Machine-learning estimates for real and hypothetical materials (not calculations):

formula; symmetry; system; functional; result
Li2Mn3Ru; C2/m; -; ML-r2SCAN; plasma frequency 2.2 eV
Ag19 Re2 Ti8 Zn3; P4; -; ML-r2SCAN; formation energy 0.0 eV per atom
Ag1 Ba2; Fd-3m; (221) slab; ML-r2SCAN; surface energy 0.4 J/m²
C21H15NO3; P-1; -; ML-PBEsol; electronic permittivity 3.3